Learned estimates of DFT results for real and hypothetical materials.

rhombohedral Ca3GaRhO6 in R-3c | ML-r²SCAN | n: 2.10
rhombohedral CuGeF6 in R-3 | ML-HSE06 | n: 1.483
rhombohedral Li4NiWO6 in R-3m | ML-r2SCAN+U | n: 2.05
Ba4Ta2Mn2Te5O26 in R-3 | ML-r2SCANh, of the electrons alone, at long wavelengths | n: 1.96